Formula & Space group & System & Functional & Remark & Result \\
\hline
LaGa$_{6}$Sb$_{2}$Mo$_{2}$O$_{18}$ & P6$_{3}$/m, #176 & - & ML-r²SCANh & - & static k value 15 \\
Er$_{3}$As$_{2}$Se(10$\bar{1}$2) & P$\bar{3}$m1, #164 & - & ML-RPBE & - & ΔE_OH* (RPBE) -1.2 eV \\
amorphous gallium niobium indium oxide (Nb/(Ga+Nb+In) = 0.33, In/(Ga+Nb+In) = 0.24) & - & - & ML-r²SCAN+rVV10 & a learned potential made the glass & density 5.3 g cm⁻³ \\
Al$_{4}$SrTe$_{7}$(010) & Pmn2$_{1}$, #31 & - & ML-r²SCAN+rVV10 & - & ionization potential 5.1 eV \\
PtGe$_{2}$Te$_{2}$S$_{2}$ & C2/m, #12 & - & ML-r²SCAN+rVV10 & - & average electron effective mass 0.3 m_0 \\
Ba3AgSbO6 & R-3c & Mn on Ba's site & ML-r²SCAN with HSE06 band edges & further charges may be stable & transition level ε(0/+) measured from the VBM 1.3 eV \\
cubic NbN(100)/cubic Si(111) stack & - & - & ML-r²SCAN+rVV10 & this method failed a lab check & work of separation per unit area 2.1 J/m2 \\
MnCo3B2 & Fmm2 & (100) surface & ML-DFT-r2SCAN & - & r²SCAN ΔE$_{ads}$(F) -1.2 eV \\